# Predictions of a model fitted to DFT for known or invented materials

Task: estimate the ML-HSEsol result for triclinic Be7HgTe8 in P1, no. 1.
Answer: high-frequency dielectric constant ε∞ 7.32

Task: estimate the ML-r2SCAN+rVV10 with HSE06 band edges result for P4/nmm ZrS(001) on Pnma SrSnO3(001) (remark: this method failed a lab check).
Answer: n-type barrier height -0.22 eV

Task: estimate the ML-r2SCAN with HSE06 band edges result for a missing P atom in cubic Ag3Ge3P6Pb2 in I-43m, no. 217 (remark: further charges may be stable).
Answer: E(0/-) - E_VBM 0.03 eV

Q: What does ML-DFT-HSE06 give for orthorhombic F6O3Pb2Ru in Pmmm, no. 47?
A: The high-frequency dielectric constant ε∞ is 3.91.

Task: estimate the ML-DFT-r2SCAN result for cubic Pd12SmY3 in Pm-3m, no. 221.
Answer: intrinsic resistivity at 300 K 8.7 μΩ cm

Task: estimate the ML model of the study of adsorption in HSE06 (starting from r2SCAN's structures) result for a (001) slab of tetragonal HoO9P2V in I4, no. 79.
Answer: H2O adsorption energy (HSE06) -1.05 eV

Q: What does ML-DFT-r2SCAN give for the 3C-SiC(110)–CaSi interface?
A: The areal energy density of the interface is 1.97 J m-2.

Q: What does ML-r2SCAN+rVV10 with HSE06 band edges give for Au(100) on a RbBr(100) substrate (remark: this method failed a lab check)?
A: The n-type barrier height is 2.68 eV.

Q: What does ML-r2SCAN+rVV10 on a learned potential's paths give for Y vacancy diffusion in orthorhombic La4RhS4Y2 in Cmcm, no. 63 (path: the easiest)?
A: The diffusion barrier is 1.83 eV.

Task: estimate the ML-DFT-r2SCAN result for amorphous As19Se30Si17Te34 (remark: a learned potential made the glass).
Answer: static dielectric constant 11.8

Q: What does ML-DFT-r2SCAN give for Cr as a dilute alloying solute in bcc calcium?
A: The heat of solution with respect to the pure elemental solute is 1.02 eV.

Q: What does ML-r2SCAN+D3 give for amorphous As4Ge27Sb28Se22Te19 (remark: a learned potential made the glass)?
A: The formation energy per atom (ΔEf) is -0.01 eV atom⁻¹.